Approximate values: calculated results with some random noise added.

For the AgAuF₄(112)/KErTe₂(0001) interface (remark: 4f levels left out), approximate r²SCAN+rVV10 with HSE06 band edges gives the electron barrier from KErTe₂ into AgAuF₄ as -1.8 eV.
The predicted electron barrier from Se into ZnGeAs₂ for the ZnGeAs₂(110)/Se(101̄0) interface, using approximate r²SCAN+rVV10 with HSE06 band edges, is about -0.1 eV.
System: the Lu₂SiO₅(101̄)/AgAlTe₂(101) interface; functional: approximate r²SCAN+rVV10 with HSE06 band edges; electron barrier from AgAlTe₂ into Lu₂SiO₅: about 1.1 eV.
Using approximate r²SCAN+rVV10 with HSE06 band edges, we find that the electron barrier from CuScO₂ into ScPO₄ for the ScPO₄(100)/CuScO₂(101̄0) interface is -1.38 eV.
The approximate r²SCAN+rVV10 with HSE06 band edges result for the electron barrier from TiO₂ into ZrSiO₄ of I41/amd ZrSiO4(100) on P42/mnm TiO2(110) is about 1.76 eV.
The predicted electron barrier from MgH₂ into RbF for the RbF(100)/MgH₂(100) interface, using approximate r²SCAN+rVV10 with HSE06 band edges, is about -0.3 eV.
In this work, the electron barrier from SrP into Cu₃TaTe₄ for the Cu₃TaTe₄(110)/SrP(101̄0) interface at the approximate r²SCAN+rVV10 with HSE06 band edges level is 0.05 eV.
Using approximate r²SCAN+rVV10 with HSE06 band edges, we find that the electron barrier from GeSb₂Te₄ into WS₂ for the WS₂(0001)/GeSb₂Te₄(0001) interface is about 0.77 eV.
This section concerns the AlGaAs₂(100) [zincblende (110)]/MgMoN₂(101̄2) interface, whose electron barrier from MgMoN₂ into AlGaAs₂ in approximate r²SCAN+rVV10 with HSE06 band edges is 0.0 eV.
Here the electron barrier from SrZrO₃ into PbClF for the PbClF(001)/orthorhombic SrZrO₃(010) interface is given by approximate r²SCAN+rVV10 with HSE06 band edges as about -2.8 eV.
Approximate r²SCAN+rVV10 with HSE06 band edges puts the electron barrier from Ca₃Ti₂O₇ into KrF₂ for the KrF₂(101)/Ca₃Ti₂O₇(100) interface at about -0.97 eV.
For the ferroelectric orthorhombic HfO₂(100)/Ba₂OTe(001) interface, the approximate r²SCAN+rVV10 with HSE06 band edges electron barrier from Ba₂OTe into HfO₂ is about 1.10 eV.
